According to ML-DFT-r2SCAN, Mg2Y2Zn15 (R-3m, rhombohedral) has a resistivity times mean free path along worst axis of 20.1 ×10⁻¹⁶ Ω m².
At the ML-DFT-r2SCAN level, Ge3Mg2Ru2 (Cmcm, orthorhombic) shows a resistivity times mean free path along worst axis of 46.8 ×10⁻¹⁶ Ω m².
At the ML-DFT-r2SCAN level, TmAlCrSiB4Ru2 (R3m) shows a resistivity times mean free path along worst axis of 71 ×10⁻¹⁶ Ω m².
At the ML-DFT-r2SCAN level, B4TaTi2W (Cmme, orthorhombic) shows a resistivity times mean free path along worst axis of 22.9 ×10⁻¹⁶ Ω m².
According to ML-DFT-r2SCAN, Al2Ga2Zn (C2/m, monoclinic) has a resistivity times mean free path along worst axis of 11.5 ×10⁻¹⁶ Ω m².
At the ML-DFT-r2SCAN level, AlC2Nb4P (P-6m2, hexagonal) shows a resistivity times mean free path along worst axis of 43.3 ×10⁻¹⁶ Ω m².
At the ML-r²SCAN+rVV10 level, ScTe2Zr2 (I4mm, tetragonal) shows a resistivity times mean free path along worst axis of 80 ×10⁻¹⁶ Ω m².
According to ML-DFT-r2SCAN, As7Ca32In16O8P (R3m, rhombohedral) has a resistivity times mean free path along worst axis of 339 ×10⁻¹⁶ Ω m².
According to ML-DFT-r2SCAN, Co2Hf6V (C2/m, monoclinic) has a resistivity times mean free path along worst axis of 30.0 ×10⁻¹⁶ Ω m².
At the ML-DFT-r2SCAN level, Al8MoRh2 (Immm, orthorhombic) shows a resistivity times mean free path along worst axis of 96 ×10⁻¹⁶ Ω m².
At the ML-DFT-r2SCAN level, Ir4SrZn8 (I4/mmm, tetragonal) shows a resistivity times mean free path along worst axis of 18.6 ×10⁻¹⁶ Ω m².
At the ML-DFT-r2SCAN level, WZn2Zr3 (P4/mmm, tetragonal) shows a resistivity times mean free path along worst axis of 28.1 ×10⁻¹⁶ Ω m².
At the ML-DFT-r2SCAN level, Pd6In3NF2 (C2/m) shows a resistivity times mean free path along worst axis of 48.6 ×10⁻¹⁶ Ω m².
According to ML-DFT-r2SCAN, Au2ScTi (P4/mmm, tetragonal) has a resistivity times mean free path along worst axis of 18.2 ×10⁻¹⁶ Ω m².
According to ML-DFT-r2SCAN, As2PtS3Y6 (C2/m, monoclinic) has a resistivity times mean free path along worst axis of 41.6 ×10⁻¹⁶ Ω m².
At the ML-DFT-r2SCAN level, CaLaIn4Ga2Ag8 (R-3m) shows a resistivity times mean free path along worst axis of 21.1 ×10⁻¹⁶ Ω m².
At the ML-DFT-r2SCAN level, Ga3Ra3Si (C2/m, monoclinic) shows a resistivity times mean free path along worst axis of 113 ×10⁻¹⁶ Ω m².
At the ML-DFT-r2SCAN level, B12RuY (P4/mmm, tetragonal) shows a resistivity times mean free path along worst axis of 32.9 ×10⁻¹⁶ Ω m².
According to ML-DFT-r2SCAN, InIr11Mn3Ta (Pc, monoclinic) has a resistivity times mean free path along worst axis of 30.1 ×10⁻¹⁶ Ω m².
According to ML-DFT-r2SCAN, Ag3CuMo3Si6 (Pmm2, orthorhombic) has a resistivity times mean free path along worst axis of 66 ×10⁻¹⁶ Ω m².
According to ML-DFT-r2SCAN, AuPt3Y4 (Pmm2, orthorhombic) has a resistivity times mean free path along worst axis of 29.3 ×10⁻¹⁶ Ω m².
At the ML-DFT-r2SCAN level, BaScMg4 (Imm2) shows a resistivity times mean free path along worst axis of 29.5 ×10⁻¹⁶ Ω m².
At the ML-DFT-r2SCAN level, Ag5Al5Ca4Pd5Zn5 (P-3, trigonal) shows a resistivity times mean free path along worst axis of 23.2 ×10⁻¹⁶ Ω m².
At the ML-DFT-r2SCAN level, Sr8Ce4In6Ga3 (P42/nmc) shows a resistivity times mean free path along worst axis of 141 ×10⁻¹⁶ Ω m².